Estimates for ideal, clean interfaces

* α-V2C(111) on top of bcc V(110): estimated r²SCAN+rVV10 work of separation 5.18 J m-2
* Ni2B(101) (CuAl2 structure) covered by Bi(0001): estimated r²SCAN+rVV10 (remark: this method has passed no lab check, and failed one on pairs that react) work of separation 1.89 J m-2
* rhombohedral ZnPdF6(01-12) on top of orthorhombic Si2N2O(100): estimated r²SCAN+rVV10 work of separation 2.66 J m-2
* hexagonal Pd2Si(11-21) on top of α-Pa(110): estimated r²SCAN+rVV10 work of separation 3.48 J m-2
* CuZn(110) on ScN(001) (rock salt structure): estimated r²SCAN+rVV10 (remark: this method failed its lab check) work of separation 1.24 J m-2
* cubic LaRu2(100) on top of rhombohedral CdCN2(01-12): estimated r²SCAN+rVV10 (remark: this method failed a lab check: work of separation) work of separation 1.64 J m-2
* tetragonal Ca2ZnN2(001) on top of cubic ScNiSb(110): estimated r²SCAN+rVV10 work of separation 1.19 J m-2
* CuAu(101) on Sr2TiO4(001) (K2NiF4 structure): estimated r²SCAN+rVV10 (remark: this method failed a lab check: a work of adhesion's change between two substrates) work of separation 0.89 J m-2
* CsCl-type SmRh(110) on top of rhombohedral B(11-20): estimated r²SCAN+rVV10 (remark: this method failed a lab check: work of separation) work of separation 3.63 J m-2
* Fm-3m Ac(100) on Fm-3m Pt(110): estimated r²SCAN+rVV10 work of separation 4.75 J m-2
* cubic LaRu2(110) on top of cubic BaO(100): estimated r²SCAN+rVV10 (remark: this method failed a lab check: work of separation) work of separation 1.41 J m-2
* hexagonal LaCu2(0001) on top of orthorhombic Pt3Ge2(001): estimated r²SCAN+rVV10 work of separation 2.43 J m-2
* orthorhombic CaCl2(110) on top of monoclinic Ta2O5(111): estimated r²SCAN+rVV10 work of separation 0.62 J m-2
* tetragonal Cu2S(101) on top of cubic CdTe(110): estimated r²SCAN+rVV10 work of separation 0.41 J m-2
* cubic PtSn2(110) on top of trirutile MgSb2O6(001): estimated r²SCAN+rVV10 (remark: this method failed a lab check: work of separation) work of separation 1.42 J m-2
* cubic SrZrO3(100) on top of hexagonal perovskite Ba5Nb4O15(0001): estimated r²SCAN+rVV10 work of separation 0.93 J m-2
* cubic RbBr(100) on top of antiperovskite K3AuO(100): estimated r²SCAN+rVV10 work of separation 0.3 J m-2
* tetragonal NbPd3(112) on top of FeB-type ZrGe(010): estimated r²SCAN+rVV10 work of separation 3.25 J m-2
* cubic HfPdSn(100) on top of cubic KHgF3(110): estimated r²SCAN+rVV10 work of separation 2.41 J m-2
* P63/mmc PdTe(0001) on Fm-3m Fe3Si(110): estimated r²SCAN+rVV10 work of separation 2.48 J m-2
* VB(101) (CrB structure) covered by Ti(0001): estimated r²SCAN+rVV10 (remark: this method has passed no lab check, and failed one on pairs that react) work of separation 4.92 J m-2
* fcc Au(111) on top of cubic MgAl2O4(111): estimated r²SCAN+rVV10 (remark: this method failed a lab check: work of separation) work of separation 1.56 J m-2
* hexagonal LaCu2(10-11) on top of fcc Al(111): estimated r²SCAN+rVV10 work of separation 2.25 J m-2
* trigonal Li2CeP2(0001) on top of rhombohedral KLaTe2(0001): estimated r²SCAN+rVV10 work of separation 0.24 J m-2
* α-Pt2Si(112) on top of cubic YbHg(100): estimated r²SCAN+rVV10 work of separation 3.38 J m-2
* R-3m Ti5Al2C3(0001) on P-421m BaTe3(101): estimated r²SCAN+rVV10 (remark: this method failed a lab check: work of separation) work of separation 3.09 J m-2
* cubic Nb3Ge(110) on top of cubic Fe(110): estimated r²SCAN+rVV10 work of separation 4.44 J m-2
* hexagonal WN(0001) on top of cubic Pd3Sn(111): estimated r²SCAN+rVV10 work of separation 4.77 J m-2
* hexagonal WN(0001) on top of cubic K2Pt(110): estimated r²SCAN+rVV10 (remark: this method failed a lab check: work of separation) work of separation 2.08 J m-2
* Cmcm Pd3Te2(110) on P63/mmc Pt2Si3(0001): estimated r²SCAN+rVV10 work of separation 2.25 J m-2
* tetragonal WSi2(101) on top of rhombohedral Ni3S2(10-11): estimated r²SCAN+rVV10 work of separation 1.91 J m-2
* bcc V(100) on top of cubic V3Si(100): estimated r²SCAN+rVV10 work of separation 4.62 J m-2